{"formula": "Cd₄AuInF₂", "sg": "Fm3̄m, No. 225", "xc": "ML-r²SCAN", "resistivity times mean free path [×10⁻¹⁶ Ω m²]": 25.5}
{"formula": "Ba₂SrZnPF₅", "sg": "P4/nmm, No. 129", "case": "Va_{P} center", "xc": "ML-HSE06", "remark": "further charges may be stable", "transition level below conduction band (+1/0) [eV]": 0.42}
{"formula": "Sc₅Al", "sg": "P4/mmm, No. 123", "xc": "ML-r²SCAN", "elastic constant (C44) [GPa]": 61.4}
{"formula": "Li₂Co₂Ge₄O₁₁", "sg": "P1̄, No. 2", "xc": "ML-r²SCAN", "isochoric specific heat at 298 K [J/(g K)]": 0.577}
{"formula": "Sc₃Al₂In", "sg": "P4/mmm, No. 123", "xc": "ML-r²SCAN", "interband ε2 (3 eV)": 13.5}
{"formula": "Ba₂Li₂AlAgAu₃", "sg": "Cm, No. 8", "xc": "ML-r²SCAN", "permittivity at 633 nm (ε1)": -7.6}
{"formula": "LiVSe₂", "sg": "P2, No. 3", "xc": "ML-r²SCAN", "reflectance (550 nm) [%]": 26.4}
{"formula": "Ni₂Se₂As", "sg": "R3̄m, No. 166", "xc": "ML-r2SCAN+rVV10", "spin polarisation at Fermi level [%]": 11}
{"formula": "Tl3Zn2SiF9", "sg": "P1", "xc": "ML-r2SCAN shifted to the HSE06 gap", "birefringence at long wavelengths": 0.039}
{"formula": "ScNb₂Ru₅C₂", "sg": "Cmmm, No. 65", "xc": "ML-r²SCAN", "lowest plasmon [eV]": 13.8}
{"formula": "TlSbTe₂S", "sg": "R3m, No. 160", "case": "300 K", "xc": "ML-r2SCAN+rVV10", "median free path (heat carriers) [nm]": 6.1}
{"formula": "Mg3Zn2Si4", "sg": "C2/m", "xc": "ML-r²SCAN", "colour CIELAB (L*)": 77.8}
{"formula": "Pnnm OsSb2(010) on C2/c BiO2(100)", "xc": "ML-r2SCAN+rVV10", "interface dipole [eV]": 0.28}
{"formula": "SrPtZn₂Al", "sg": "Imm2, No. 44", "xc": "ML-r²SCAN", "plasmonic quality −ε1/ε2 at 633 nm": 1.13}
{"formula": "Ca6GeO8", "sg": "Fm-3m", "case": "at 300 K", "xc": "ML-r²SCAN", "lattice thermal conductivity in 100 nm grains [W/(m K)]": 5.3}
{"formula": "CdLaGaWO₆", "sg": "P2₁, No. 4", "xc": "ML-r2SCAN+U shifted to the HSE06 gap", "onset of direct absorption at 1 per μm [eV]": 1.75}
{"formula": "RbO₂", "sg": "Pnnm, No. 58", "xc": "ML-r2SCAN and HSE06", "highest polar longitudinal frequency [cm-1]": 941}
{"formula": "Ca4Ge5Au15", "sg": "I-43m", "xc": "ML-r²SCAN", "density [g/cm³]": 12.0}
{"formula": "LaPdAl", "sg": "P-62m", "xc": "ML-r²SCAN", "Debye temperature [K]": 254}
{"formula": "YTaVO₆", "sg": "P4₂nm, No. 102", "xc": "ML-r2SCAN+U", "log moment slope with log volume": 0.56}
{"formula": "Sr₂ZnPN", "sg": "P2₁/m, No. 11", "xc": "ML-r²SCAN", "r2SCAN gap without the coupling [eV]": 1.18}
{"formula": "SrZnOTe", "sg": "P6₃mc, No. 186", "xc": "ML-r2SCAN+rVV10 shifted to the HSE06 gap", "birefringence at 589 nm": 0.28}
{"formula": "Hg2Zn2TeSe3", "sg": "C2", "xc": "ML-r²SCAN", "vibrational free energy (600 K) [meV/atom]": -228}
{"formula": "Mg₂HgTe₃", "sg": "Cmc2₁, No. 36", "xc": "ML-r2SCAN+rVV10", "zero point energy [meV/atom]": 24.8}